Estimates from a network trained on simulations for known or invented materials:

We ran ML-r2SCAN+rVV10 on Ga (010)/Ca-terminated orthorhombic perovskite-structured CaZrO3 (010) (remark: this method failed a lab check) and found that its work of separation W_sep is 1.01 J m-2.

When La (001)/zircon-structured ScPO4 (100) is calculated with ML-r2SCAN+rVV10 (remark: this method failed a lab check), the work of separation W_sep is 1.10 J m-2.

We ran ML-r2SCAN+rVV10 on Rh (001)/rock salt-structured ZrN (001) (remark: this method failed a lab check) and found that its work of separation W_sep is 4.03 J m-2.

When Rh (001)/CrB-structured VB (111) is calculated with ML-r2SCAN+rVV10 (remark: this method failed a lab check), the work of separation W_sep is 5.50 J m-2.

We ran ML-r2SCAN+rVV10 on Ce (001)/orthorhombic perovskite-structured SrHfO3 (001) (remark: this method failed a lab check) and found that its work of separation W_sep is 1.67 J m-2.

We ran ML-r2SCAN+rVV10 on CuZn (110)/zircon-structured ScPO4 (100) (remark: this method failed a lab check) and found that its work of separation W_sep is 0.55 J m-2.

We ran ML-r2SCAN+rVV10 on Ag (001)/rock salt-structured VC (110) (remark: this method failed a lab check) and found that its work of separation W_sep is 2.39 J m-2.

When TiAl (101)/β-YF3-structured YF3 (111) is calculated with ML-r2SCAN+rVV10 (remark: this method failed a lab check), the work of separation W_sep is 0.88 J m-2.

When Cd (0001)/cubic perovskite-structured KMgF3 (110) is calculated with ML-r2SCAN+rVV10 (remark: this method failed a lab check), the work of separation W_sep is 0.36 J m-2.

When Cu (001)/fluorite-structured CeO2 (110) is calculated with ML-r2SCAN+rVV10 (remark: this method failed a lab check), the work of separation W_sep is 1.40 J m-2.

We ran ML-r2SCAN+rVV10 on Zn (0001)/Al2O3 (0001) (corundum type) (remark: this method failed a lab check) and found that its work of separation W_sep is 0.78 J m-2.

When Ir (001)/X1 oxyorthosilicate-structured La2SiO5 (100) is calculated with ML-r2SCAN+rVV10 (remark: this method failed a lab check), the work of separation W_sep is 1.46 J m-2.